Learned estimates of DFT results for materials that may not exist:

formula; theory; interfacial energy [J m-2]
InGaAs₂(001)/NbSn₂ interface; ML-r²SCAN; 0.79
6H-SiC(0001)/nickel germanide interface; ML-r²SCAN; 1.70
diamond(111)/ZrVSi interface; ML-r²SCAN; 2.94
Mo2B on AlGaN2(10-10); ML-r²SCAN; 2.38
gallium nitride (0001̄)/osmium interface; ML-r²SCAN; 2.81
silicon(110)/V₂B₃ interface; ML-r²SCAN; 1.45
AuGa2 on CdZnTe2(110); ML-r²SCAN; 0.57
aluminum nitride (0001̄)/VPd₃ interface; ML-r²SCAN; 1.90
aluminum nitride (0001̄)/Hf₃Si₂ interface; ML-r²SCAN; 2.23
boron phosphide (110)/CaMg₂ interface; ML-r²SCAN; 0.30
cadmium sulfide (101̄0)/ZrZn interface; ML-r²SCAN; -0.67
AlGaSb₂(110)/titanium diboride interface; ML-r²SCAN; 2.01
β-Ga₂O₃(2̄01)/tungsten diboride interface; ML-r²SCAN; 1.05
4H-SiC(0001)/AuZn interface; ML-r²SCAN; 1.64
Rh2Ge on Ge(001); ML-r²SCAN; 0.51
EuSi2 on N-terminated diamond(110); ML-r²SCAN; 4.64